Machine-learning estimates, not calculations

- Pt2Te3 (0001)/IrGe (101): ML-estimated r2SCAN+rVV10 ideal work of separation (W_sep) 1.11 J m-2
- Al (111)/Dy (0001): ML-estimated r2SCAN+rVV10 ideal work of separation (W_sep) 2.54 J m-2
- ScB12 (111)/MgAu (111): ML-estimated r2SCAN+rVV10 ideal work of separation (W_sep) 2.76 J m-2
- LiF (100)/Ca3V2O8 (100): ML-estimated r2SCAN+rVV10 ideal work of separation (W_sep) 0.54 J m-2
- SrMg2As2 (0001)/MgGeO3 (110): ML-estimated r2SCAN+rVV10 ideal work of separation (W_sep) 0.8 J m-2
- AuZn (110)/CaCN2 (01-12): ML-estimated r2SCAN+rVV10 (remark: this method failed a lab check: work of separation) ideal work of separation (W_sep) 0.69 J m-2
- Fm-3m Ag(100) on P63/mcm Nb5N6(10-10): ML-estimated r2SCAN+rVV10 ideal work of separation (W_sep) 2.26 J m-2
- RuO2 (110)/CoPt (100): ML-estimated r2SCAN+rVV10 ideal work of separation (W_sep) 2.46 J m-2
- InGaP2 (001) [zincblende (100)]/BaHfN2 (001): ML-estimated r2SCAN+rVV10 ideal work of separation (W_sep) 1.39 J m-2
- Fm-3m Rb2TeCl6(110) on Fd-3m Y2Ti2O7(110): ML-estimated r2SCAN+rVV10 ideal work of separation (W_sep) 0.53 J m-2
- ilmenite-type CaSnO3 (01-12)/ScF3 (100): ML-estimated r2SCAN+rVV10 ideal work of separation (W_sep) 1.51 J m-2
- Pm-3m NdCd(110) on I4/mmm VNi3(101): ML-estimated r2SCAN+rVV10 ideal work of separation (W_sep) 3.52 J m-2
- HfSi2 (010)/TaB2 (0001): ML-estimated r2SCAN+rVV10 ideal work of separation (W_sep) 5.03 J m-2
- NiSb (10-10)/LaBO3 (101): ML-estimated r2SCAN+rVV10 (remark: this method failed a lab check: work of separation) ideal work of separation (W_sep) 0.35 J m-2
- ScS (100)/Ti6Ge5 (010): ML-estimated r2SCAN+rVV10 ideal work of separation (W_sep) 1.52 J m-2
- Cmmm Nb5B6(010) on I4/mcm CoSn2(101): ML-estimated r2SCAN+rVV10 ideal work of separation (W_sep) 3.33 J m-2